Output of a DFT surrogate for materials that may not exist (not calculations):

- melt-quenched amorphous Hf0.75Ca0.25O0.968N0.521: ML-r2SCAN with HSE06's shift (remark: a learned potential made the glass; this method failed a lab check) predicted optical band gap (Tauc) 3.57 eV
- melt-quenched amorphous Ge0.63Ta0.28Sc0.09O1.275N0.547: ML-HSE06 (remark: a learned potential made the glass) predicted Eg (with band tails) 3.53 eV
- Zn2TeSe (Cm), Te on Zn's site, in the growth that favours it most: ML-r2SCAN with HSE06 band edges (remark: further charges may be stable) E_form (EF at midgap) 2.21 eV
- Ti4Al15Cr7Ge2C12(100) slab (C2/m): ML-r2SCAN work function 4.49 eV
- SrAl (Fm-3m), (110) surface: ML-r2SCAN+rVV10 surface energy γ 0.64 J/m2
- BaHgSe2 (Pmc21), O on Se's site: ML-r2SCAN+rVV10 with HSE06 band edges (remark: further charges may be stable) trap level Et − Ev (+/0) 0.19 eV
- Ga2O3 (C2/m), Sb_i defect: an ML model of the study of a defect (r2SCAN, against HSE06's band edges) (remark: further charges may be stable) ΔEf of the defect at midgap under optimal growth conditions for its formation 3.08 eV
- Ca2N/1L TiS3 contact: ML-r2SCAN+rVV10 with HSE06 band edges (remark: this method failed a lab check) n-SBH 0.13 eV